Learned estimates of DFT results for real and hypothetical materials

Within ML-r2SCAN+rVV10 with HSE06 band edges, Pm-3m Ca3PN(110) on P4/nmm Bi2OS2(001), fit 2 is found to have a valence band step from Bi₂OS₂ to Ca₃PN of 1.40 eV.

P4/nmm LiOH(001) on Pbca HfO2(011) was studied in ML-r2SCAN+rVV10 with HSE06 band edges, where its valence band step from HfO₂ to LiOH equals -1.20 eV.

Mg₃P₂(100) on TiO₂(112) [I4₁/amd] was studied in ML-r2SCAN+rVV10 with HSE06 band edges, where its valence band step from TiO₂ to Mg₃P₂ equals 2.70 eV.

Within ML-r2SCAN+rVV10 with HSE06 band edges, As₂Te₃(001) on LaN(100) is found to have a valence band step from LaN to As₂Te₃ of 0.30 eV.

Within ML-r2SCAN+rVV10 with HSE06 band edges, P-4m2 AlGaAs2(001) [zincblende (100)] on F-43m GaP(110) is found to have a valence band step from GaP to AlGaAs₂ of 0.22 eV.

RbO(011) on GaS(0001) was studied in ML-r2SCAN+rVV10 with HSE06 band edges, where its valence band step from GaS to RbO equals 1.31 eV.

Ca₂ZnN₂(110) on TeO₂(100), coincidence cell 2 was studied in ML-r2SCAN+rVV10 with HSE06 band edges, where its valence band step from TeO₂ to Ca₂ZnN₂ equals 1.81 eV.

Within ML-r2SCAN+rVV10 with HSE06 band edges, MgBe₂N₂(0001) on ScTaO₄(010) is found to have a valence band step from ScTaO₄ to MgBe₂N₂ of 2.92 eV.

Within ML-r2SCAN+rVV10 with HSE06 band edges, cubic GaN(100) on Cs₂S(100) is found to have a valence band step from Cs₂S to GaN of 0.19 eV.

P42/nmc ZrO2(100) on Cmc21 HfGeTe4(010) was studied in ML-r2SCAN+rVV10 with HSE06 band edges, where its valence band step from HfGeTe₄ to ZrO₂ equals -2.57 eV.

Within ML-r2SCAN+rVV10 with HSE06 band edges, Ca₂Nb₂O₇(110) on monoclinic ZrO₂(111) is found to have a valence band step from ZrO₂ to Ca₂Nb₂O₇ of 1.26 eV.

Within ML-r2SCAN+rVV10 with HSE06 band edges, Ta₃N₅(001) on SrAgP(10-14) is found to have a valence band step from SrAgP to Ta₃N₅ of -2.16 eV.

Within ML-r2SCAN+rVV10 with HSE06 band edges, Pna21 BeSiN2(010) on Fm-3m CaF2(110) is found to have a valence band step from CaF₂ to BeSiN₂ of 4.09 eV.

Within ML-r2SCAN+rVV10 with HSE06 band edges, Fm-3m SrSe(100) on F-43m AlAs(110) is found to have a valence band step from AlAs to SrSe of -0.39 eV.

AlInN₂(010) [wurtzite (10-10)] on MgO₂H₂(0001) was studied in ML-r2SCAN+rVV10 with HSE06 band edges, where its valence band step from MgO₂H₂ to AlInN₂ equals 2.15 eV.

R3m BaTiO3(11-20) on Fm-3m PbTe(100) was studied in ML-r2SCAN+rVV10 with HSE06 band edges, where its valence band step from PbTe to BaTiO₃ equals -2.89 eV.